Values estimated by a neural network for known or invented materials (not calculations)

[ML-r2SCAN meta-GGA] RbNdS2 (R-3m): bulk modulus = 42.4 GPa
[ML-r2SCAN meta-GGA] Hf15 Ir16 Re9 Ru9 Zr15 (I-4m2): bulk modulus = 227 GPa
[ML-r2SCAN meta-GGA] Al9 Mg1 Sc2 (P4/mmm): bulk modulus = 85 GPa
[ML-r2SCAN meta-GGA] ordered Sr0.5Ca0.5Ti5O11 (Fmm2): bulk modulus = 152 GPa
[ML-r2SCAN+rVV10] Bi1 In3 Te2 (I4/mmm): bulk modulus = 49.4 GPa
[ML-r2SCAN meta-GGA] Au1 Ca1 Fe1 N4 Nb1 (P-421m): bulk modulus = 125 GPa
[ML-r2SCAN meta-GGA] YSb3S6 (P21/m): bulk modulus = 29.3 GPa
[ML-r2SCAN meta-GGA] CoNiB (Fmmm): bulk modulus = 266 GPa
[ML-r2SCAN meta-GGA] Cr1 Ni1 Zn4 (F-43m): bulk modulus = 118 GPa
[ML-r2SCAN+U] LaBiFe2O6 (R3): bulk modulus = 150 GPa
[ML-r2SCAN meta-GGA] Li6 Mg1 Ru6 Si2 Sr2 (P-3m1): bulk modulus = 60 GPa
[ML-r2SCAN+U] O16 S1 Se3 Tc2 (Cc): bulk modulus = 25.9 GPa
[ML-r2SCAN+rVV10] Au14 Cs7 F47 Ni1 (C2): bulk modulus = 22.1 GPa
[ML-r2SCAN+rVV10] Cr2 N3 Se2 Zr2 (P-3m1): bulk modulus = 103 GPa
[ML-r2SCAN meta-GGA] Au6 Si2 Y1 (P4/mmm): bulk modulus = 129 GPa
[ML-r2SCAN+rVV10] Cu1 La1 Mg1 S2 Te1 (P21): bulk modulus = 57 GPa
[ML-r2SCAN meta-GGA] Pd1 Ru3 Y4 (R3m): bulk modulus = 109 GPa
[ML-r2SCAN meta-GGA] CaTaSbO6 (Pna21): bulk modulus = 154 GPa
[ML-r2SCAN+U] Ba2La4CuGeO10 (Cmmm): bulk modulus = 115 GPa
[ML-r2SCAN+rVV10] Ni3BiN (P4/nmm): bulk modulus = 139 GPa
[ML-r2SCAN meta-GGA] P3 W2 (Amm2): bulk modulus = 195 GPa
[ML-r2SCAN meta-GGA] C7 Mo1 O28 Ti4 (R3): bulk modulus = 39.7 GPa
[ML-r2SCAN meta-GGA] Ba1 H1 In1 Sn1 (P3m1): bulk modulus = 37.8 GPa
[ML-r2SCAN+rVV10] Bi6 Cs2 N14 Pb1 (P1): bulk modulus = 21.9 GPa
[ML-r2SCAN+rVV10] Pu4Tl6Pb2S9O3 (P-3m1): bulk modulus = 46.8 GPa
[ML-r2SCAN+rVV10] Cs4AgSnP3 (P21/c): bulk modulus = 20.3 GPa
[ML-r2SCAN meta-GGA] ordered In0.5Ga0.5SnBi2Te6 (P31m): bulk modulus = 19.6 GPa
[ML-r2SCAN meta-GGA] In1 Rh1 Si2 Zr1 (I-4m2): bulk modulus = 145 GPa
[ML-r2SCAN meta-GGA] Hf1 Mg1 Ru2 Sn2 (P1): bulk modulus = 134 GPa
[ML-r2SCAN meta-GGA] Ba1 In2 O7 Pr2 (P42/mnm): bulk modulus = 137 GPa
[ML-r2SCAN+U+rVV10] F12 Mn1 Sb2 (P42/mcm): bulk modulus = 30.2 GPa
[ML-r2SCAN meta-GGA] Al1 Cr3 Pd2 (C2/m): bulk modulus = 132 GPa